Estimates for ideal, clean interfaces

{"compound": "R3m CsGeI3(11-20) on Fm-3m RbBr(110)", "method": "estimated r2SCAN+rVV10", "work of separation W_sep [J m-2]": 0.2}
{"compound": "I-42d copper gallium sulfide (110) covered by P4/mmm CoPt(100)", "method": "estimated r2SCAN+rVV10", "remark": "this method failed a lab check: work of separation", "work of separation W_sep [J m-2]": 2.3}
{"compound": "Pnnm RuP2(101) on F-43m ZnTe(100)", "method": "estimated r2SCAN+rVV10", "work of separation W_sep [J m-2]": 1.3}
{"compound": "P-3m1 zirconium diselenide (0001) covered by F-43m zinc sulfide (110)", "method": "estimated r2SCAN+rVV10", "work of separation W_sep [J m-2]": 0.2}
{"compound": "Pnma Pd3B(010) covered by C2/m tantalum ditelluride (20-1)", "method": "estimated r2SCAN+rVV10", "work of separation W_sep [J m-2]": 1.4}
{"compound": "Fm-3m holmium nitride (100) covered by Pnna GeAsSe(001)", "method": "estimated r2SCAN+rVV10", "work of separation W_sep [J m-2]": 0.4}
{"compound": "Pt3Sn(111)/calcium fluoride (110) (fluorite structure) stack", "method": "estimated r2SCAN+rVV10", "remark": "this method failed a lab check: a work of adhesion's change between two substrates", "work of separation W_sep [J m-2]": 0.6}
{"compound": "R-3c alumina(0001) covered by P-3m1 tantalum hemicarbide (0001)", "method": "estimated r2SCAN+rVV10", "remark": "this method failed a lab check: work of separation", "work of separation W_sep [J m-2]": 1.6}